Neural-network predictions for real and hypothetical materials.

Sr2NiHfS5 [Cmc21], Hf on Sr's site, in the growth that favours it most | ML-r²SCAN with HSE06 band edges (remark: further charges may be stable) | defect formation energy at mid-gap 0.88 eV
Sm₆Ga₂SiGe₃Ru₄ [Cmcm, orthorhombic], (190) surface plane | ML-RPBE | adsorption energy of atomic nitrogen at the GGA-RPBE level -1.09 eV
Cd₃SSe₂ [I-4m2, tetragonal] | ML-r²SCAN+rVV10 | predicted energy band gap 1.16 eV
MgTiS3 [R-3], Mg migration by the interstitial mechanism, charge: 2, path: the easiest | ML-r²SCAN on a learned potential's paths | barrier height for migration 1.16 eV
ordered In₀.₂₅Al₀.₇₅P [P-43m, cubic], point defect H_P | an ML model of the study of a defect (r²SCAN, against HSE06's band edges) (remark: further charges may be stable) | defect formation energy (DFE) with E_F at the center of the band gap, under defect-favoring growth conditions 2.02 eV
Ir₂Be₂Zn [P4/mbm, tetragonal] | ML-r²SCAN | bulk modulus 221 GPa
amorphous Ti87Zn13 oxide | ML-r²SCAN+rVV10 (remark: a learned potential made the glass) | modulus of elasticity 121 GPa
Sr3AlP3 [Cmce], Si on P's site | ML-HSE06 (remark: further charges may be stable) | acceptor ionization energy (0/1−) 0.84 eV
Mg₅ScAl₃Se₉S₂ [P-1, triclinic], (001) surface plane | ML-r²SCAN | surface energy 0.36 J/m2
MgHgTe2 [Cm] | ML-r²SCAN+rVV10 | predicted energy band gap 1.00 eV
Ca₂SnO(AsO₄)₂ [C2/c, monoclinic], for T = 300 K | ML-r²SCAN | κ_lat without phonon-isotope scattering 1.73 W/mK
spinel Ag₂MoO₄(111) grown on rhombohedral BaGeF₆(10-10) | ML-r²SCAN+rVV10 with HSE06 band edges | hole barrier from the film into the substrate 4.56 eV
Hf₄TeO₁₀ [P-1, triclinic] | ML-r²SCAN | static dielectric constant κ 23.5
NbCo₃B₂F₁₈ [Cm, monoclinic] | ML-HSE06 | ε_inf 2.15
gallium(III) nitride [F-43m, cubic], point defect Fe_Ga | ML-r²SCAN with HSE06 band edges (remark: further charges may be stable) | charge-state transition level (1+/0) referenced to the VBM 0.56 eV
LaGe₅Mo₁₂Ru₂Pt₂ [I4/mmm, tetragonal] | ML-r²SCAN | ħω_p 2.87 eV
CoNi₃H₈ [Pm-3m, cubic] | ML-GGA-PBEsol | shear modulus G 57 GPa
rhombohedral IrF₃(01-12) on rhombohedral KHoS₂(0001) | ML-r²SCAN+rVV10 (remark: this method failed a lab check) | ideal work of separation 0.75 J/m2
amorphous Tb₀.₆Lu₀.₄O₁.₅/monolayer WSe₂ interface | ML-r²SCAN with hybrid band edges (remark: a learned potential made the glass; this method failed a lab check; 4f levels left out) | conduction-edge offset (insulator relative to the semiconductor) 2.61 eV
H₁₃C₂₀SBrO₂ [R3m, rhombohedral], (11-20) surface plane | ML-r²SCAN | VBM depth below vacuum 5.14 eV
amorphous As47Ga6Se28Te19 | ML-r²SCAN+D3 (remark: a learned potential made the glass) | formation energy -0.01 eV atom⁻¹
hexagonal GdInO₃(11-20) grown on tetragonal CuInSe₂(110) | ML-r²SCAN+rVV10 with HSE06 band edges (remark: 4f levels left out) | hole barrier from the film into the substrate -2.13 eV
NaVZr2O6 [C2/c] | ML-r²SCAN+U and HSE06 | ε_inf 3.83
K2ZnZrSeS3 [Cm] | ML-r²SCAN | shear modulus G 23.7 GPa